Crystal; Symmetry; System; Method; Remark; Result
Tl2TeO4; P-1; interstitial Tl; ML-DD-RSH-CAM; further charges may be stable; E(1+/0) - E_VBM 3.13 eV
amorphous (SiO2)0.88(SrO)0.12; -; -; ML-DFT-r2SCAN; a learned potential made the glass; formation energy per atom -2.96 eV atom⁻¹